## amorphous W79Al14Fe7
ML-DFT (r2SCAN) results
remark: a learned potential made the glass; the modulus is about 15% above a fully relaxed glass's
Young's modulus: 211 GPa

## ScPt–H-terminated diamond(110) interface
ML-r2SCAN with HSE06 band edges results
remark: this method failed a lab check
electron barrier: 4.8 eV

## FeMnNbO5F (space group Pna2_1, No. 33)
ML-r2SCAN+U results
predicted band gap: 1.3 eV

## PbHfO3/CaHf0.5Sn0.5O3 on SrTiO3(001)
an ML model of a dielectric-dependent hybrid with spin–orbit coupling results
remark: this method failed a lab check
hole barrier from the first layer into the second: 1.5 eV

## Ca11Sb9Mo3PdN (space group P3m1)
ML-r2SCANh results
predicted band gap: 0.5 eV

## single-layer WSe2/Ru(11-20)
ML-r2SCAN+rVV10 with HSE06 band edges results
remark: this method failed a lab check
electron barrier: 0.9 eV

## TiAl on 6H-SiC(0001)
ML-DFT (r2SCAN) results
interface energy: 0.8 J/m²

## CsPd4Se3(103) slab (space group P4/mmm, No. 123)
ML-DFT (r2SCAN) results
work function: 4.2 eV

## EuSc6MnTe5 (space group Cmcm, No. 63)
ML-hybrid DFT (HSE06) results
predicted band gap: 0.0 eV

## crystalline Ru3Ir on an a-SiO2 substrate
ML-DFT (r2SCAN) results
remark: a learned potential made the glass; this method failed a lab check
effective work function: 4.7 eV

## Zr4TiC4Pb (space group C2/m, No. 12)
ML-DFT (r2SCAN) results
bulk modulus: 161 GPa

## amorphous Al-Zr-Ta-O (cation ratio Al:Zr:Ta = 75:21:4)
ML-DFT (r2SCAN) results
remark: a learned potential made the glass
static dielectric constant: 12

## V(110) in contact with Li-terminated LiAlO2(101) (γ-LiAlO2 type)
ML-r2SCAN+rVV10 with HSE06 band edges results
electron barrier: 1.6 eV

## Ge5I4Br3Cl3 (space group I-4, No. 82)
ML-hybrid DFT (HSE06) results
electronic permittivity: 5.2

## amorphous Si-Sc-Al-O (cation ratio Si:Sc:Al = 70:18:12)
ML-hybrid DFT (HSE06) results
remark: a learned potential made the glass
predicted gap with tail states: 5.7 eV

## a-ScTaO4/GaSb interface
ML-r2SCAN with hybrid band edges results
remark: a learned potential made the glass; this method failed a lab check
electron barrier: 1.8 eV